# Predictions of a model fitted to DFT for materials that may not exist (not first-principles results)

According to ML-HSE06 hybrid DFT, S on O's site in Ga3AlO6 (R-3) (remark: further charges may be stable) has an E(+1/0) - E_VBM of 1.65 eV. At the ML-r2SCAN meta-GGA level, one oxygen and one phosphorus atom with their lattice sites swapped in PO2 (Cm) (charge: 0) shows an energy cost of swapping two nearby atoms of 8.23 eV. At the ML-r2SCAN+rVV10 with HSE06 band edges level, an orthorhombic LaGaO3 (110)/tetragonal Ba2SnO4 (001) stack shows a valence band offset Ev(LaGaO3) − Ev(Ba2SnO4) of -1.07 eV. According to ML-r2SCAN meta-GGA, melt-quenched amorphous Ni59W22Lu19 (remark: a learned potential made the glass) has a gravimetric density of 12.61 g/cm^3. At the ML-HSE06+D3 level, NaPu2Cl8 (C2/m) shows a ΔEf of -2.15 eV/atom. According to ML-r2SCAN meta-GGA, a neutral missing O atom (VO) in CoTaO4 (I41md) (O-rich) has an E_f of 3.37 eV. At the ML-r2SCAN meta-GGA level, largely disordered Ti3Zr deposited on a-HfO2, with 4.5 interfacial O atoms per nm² (remark: a learned potential made the glass; this method failed a lab check) shows an effective work function of 3.58 eV. At the ML-r2SCAN+rVV10 level, the tetragonal TiAl (001)/cubic LuNiSb (110) interface (remark: this method failed a lab check) shows a W_sep of 3.25 J/m^2. At the ML-r2SCAN meta-GGA level, amorphous Si38B37Al25 oxide (remark: a learned potential made the glass) shows a zero-frequency dielectric constant of 4.32. At the ML-r2SCAN meta-GGA level, the Mn2Co4GeAs (001) surface (P4/mmm) shows a work function φ of 4.22 eV. At the ML-r2SCAN meta-GGA level, a neutral missing Pd atom (VPd) in La2PdMg (P21/m) (Pd-rich) shows an E_f of 2.14 eV. According to ML-HSE06 hybrid DFT, the AgZnInTe3 (221) surface (Cc) (from the bulk band edges) has an ionization energy of 5.37 eV. At the ML-r2SCAN meta-GGA level, the BaAg2SnS4 (001) surface (I222) (from the bulk band edges) shows an ionization energy of 4.89 eV. At the ML model of a dielectric-dependent hybrid with spin–orbit coupling level, a β-Al0.25Ga1.75O3/β-Ga2O3 heterostructure grown on β-Al0.75In0.25GaO3(−201) (remark: this method failed a lab check) shows a valence band offset Ev(β-Al0.25Ga1.75O3) − Ev(β-Ga2O3) of -0.02 eV. At the ML-r2SCAN meta-GGA level, glassy Ge19Sb26Te16Se39 (remark: a learned potential made the glass) shows a zero-frequency dielectric constant of 26.2. At the ML-r2SCAN meta-GGA level, Ba2Sr3Mo3W2O20 (P42/m) (300 K) shows a kL (no isotope scattering) of 1.13 W/mK. According to ML-r2SCAN+rVV10 with HSE06 band edges, Y (0001) bonded to La2O3 (0001) has an n-type SBH of 0.83 eV. At the ML-r2SCAN+rVV10 level, amorphous Sb25As17La58 (remark: a learned potential made the glass) shows an energy of formation from the elements of -1.11 eV/atom. At the ML-r2SCAN meta-GGA level, Co5AlSi2 (Immm) shows a bulk elastic modulus of 205 GPa. According to an ML model of a dielectric-dependent hybrid with spin–orbit coupling, a β-Al0.75Ga1.25O3/β-Al0.25In0.25Ga1.5O3 heterostructure grown on β-AlGaO3(001) (remark: this method failed a lab check) has a conduction band offset Ec(β-Al0.25In0.25Ga1.5O3) − Ec(β-Al0.75Ga1.25O3) of -0.75 eV. According to ML-r2SCAN+rVV10, glassy 32.4Y2O3·64.9SrO·2.7Nb2O5 (remark: a learned potential made the glass) has an energy of formation from the elements of -3.41 eV/atom. According to ML-HSE06 hybrid DFT, a missing Rb atom (VRb) in FrRb2Au3 (P4/mmm) (remark: further charges may be stable) has an E(+1/0) - E_VBM of 0.03 eV. At the ML-r2SCAN+rVV10 level, AcNbS4 (I41/amd) shows an electron effective mass of 0.94 m0. At the ML-r2SCAN meta-GGA level, Cs3Zn2(CO3)3I (P-1) (remark: without LO-TO splitting) shows a highest optical phonon frequency at Γ of 1605 cm-1.